Machine-learning estimates for known or invented materials (not simulated directly):

Calculations on C8H7NO2S (P21/c) with ML-r2SCAN+rVV10 (remark: without LO-TO splitting) yield a highest optical phonon frequency at Γ of 3267 cm⁻¹.
Calculations on AcTaO4 (P21) with ML-DFT-r2SCAN (remark: without LO-TO splitting) yield a highest optical phonon frequency at Γ of 863 cm⁻¹.